Predictions of a model fitted to DFT for possibly hypothetical materials (not calculations)

Within ML-r2SCAN with HSE06's shift, amorphous Si20.1B7.3Al5.9Sr3.3O63.4 (remark: a learned potential made the glass; this method failed a lab check) is found to have a predicted Tauc gap of 7.0 eV.
Within ML-r²SCAN, B4Sn2O8(OH)F3 (Pc) is found to have an energy of formation of -2.3 eV/atom.
Within ML-r2SCAN+D3, amorphous GaSbTeSe (atomic ratio Ga:Sb:Te:Se = 6:14:62:18) (remark: a learned potential made the glass) is found to have a predicted gap without tail states of 0.9 eV.
the junction between β-Al1.25Ga0.75O3 and β-Al0.75In0.25GaO3 on β-Ga2O3(001) was studied in an ML model of a dielectric-dependent hybrid+SOC (remark: this method failed a lab check), where its hole barrier from the first layer into the second equals -0.2 eV.
A neutral Te vacancy (VTe) in tin ditelluride (Pa-3) (under tellurium-rich conditions) was studied in ML-r²SCAN, where its defect formation energy equals 0.4 eV.
Within ML-r2SCAN with HSE06 band edges, B on C's site in Al4C3 (R-3m) (in the growth that favours it most) (remark: further charges may be stable) is found to have a formation energy with Fermi level in mid gap of 0.2 eV.
MgGeF6 (R-3) was studied in ML-r2SCAN+rVV10 (remark: without LO-TO splitting), where its top optical phonon equals 660 cm-1.
Within ML-r²SCAN, ZrOS (P213) is found to have an electronic permittivity by r2SCAN of 7.0.
Within ML-HSE06, K2LiSb3O9 (Pnn2) is found to have an electronic permittivity of 3.1.
Within ML-HSE06, MgInBiF6 (P-31c) is found to have an electronic permittivity of 2.7.
lead(111) on a scheelite-structured strontium molybdate (001) substrate was studied in ML-r2SCAN+rVV10 (remark: this method failed a lab check), where its work of separation equals 0.3 J/m².
Within ML-HSE06, Sn2Tl2O7 (Imma) is found to have a static permittivity of 18.
the ZrCr2/H-terminated diamond(100) contact was studied in ML-r²SCAN, where its interface energy equals 2.4 J/m².
Within ML-r2SCAN+rVV10, Ca9In2Rh4 (P-4m2) is found to have a bulk modulus of 42 GPa.
Within ML-r2SCAN+rVV10, bilayer NbIrTe4 (remark: this method failed a lab check) is found to have a work of separation of 0.36 J/m².
Within ML-HSE06+SOC, In0.375Ga0.625As/ZnSe0.8125Te0.1875 on AlAs0.25Sb0.75(001) (remark: this method failed a lab check) is found to have an electron barrier from the first layer into the second of 0.7 eV.
Within ML-r2SCAN+rVV10 with HSE06 band edges, O on Sb's site in Ga2AlSb3 (I-4m2) (in the growth that favours it most) (remark: further charges may be stable) is found to have a formation energy with Fermi level in mid gap of 3.4 eV.
Within ML-r²SCAN, Sr2LaHgF9 (P21) is found to have a mean electron mass of 1.0 m_e.
Within ML-r²SCAN, an amorphous SiO2/HfO2 stack with an oxide layer whose cations are 75% strontium and 25% cerium (remark: a learned potential made the glass; this method failed a lab check; the HfO2 is largely crystalline) is found to have a threshold shift of -0.91 V.
Within ML-r²SCAN, Sm(OH)2Br (Pnma) (300 K) is found to have an isotopically pure lattice thermal conductivity of 3 W/(m K).
Within ML-r2SCAN with HSE06's shift, amorphous Si56B44 oxynitride with 47% N (remark: a learned potential made the glass; this method failed a lab check) is found to have a predicted Tauc gap of 5.1 eV.
Within ML-HSE06+SOC, the junction between In0.4375Al0.125Ga0.4375P and Si0.1875Ge0.6875Sn0.125 on GaAs(110) (remark: this method failed a lab check) is found to have a hole barrier from the first layer into the second of -1.2 eV.
Ba2PdY3As4 (R-3m) was studied in ML-r²SCAN, where its shear modulus equals 30 GPa.
Within ML-r2SCAN+U, MgNi4O5 (C2/m) (300 K) is found to have an isotopically pure lattice thermal conductivity of 26 W/(m K).